## MgCd2GeTe2Se2 (R3m)
ML-HSE06 results
estimated band gap: 1.4 eV

## La9Mg10Al9Sn6 (Immm)
ML-HSE06 results
estimated band gap: 0.0 eV

## BeAl4SiP6 (#113)
ML-HSE06 results
estimated band gap: 2.1 eV

## AlBi2TePO9 (P212121)
ML-HSE06 results
estimated band gap: 4.7 eV

## SrPbSn2Cl8 (#2)
ML-HSE06 results
estimated band gap: 4.0 eV

## BiTeAuSeS (#129)
ML-HSE06 results
estimated band gap: 0.0 eV

## ErGaO3 (#185)
ML-HSE06 with spin-orbit coupling results
remark: 4f levels left out
estimated band gap: 4.7 eV

## LaGa26As27 (#216)
ML-HSE06 results
estimated band gap: 1.1 eV

## Cu3MoTe4 (P-43m)
ML-DD-r2SCANH with spin-orbit coupling results
estimated band gap: 0.6 eV

## rubidium dichloroiodide (#166)
ML-HSE06 results
estimated band gap: 3.2 eV

## dysprosium indate (#5)
ML-HSE06 results
remark: 4f levels left out
estimated band gap: 3.8 eV

## Sr2ScZrO6 (#12)
ML-HSE06 results
estimated band gap: 0.0 eV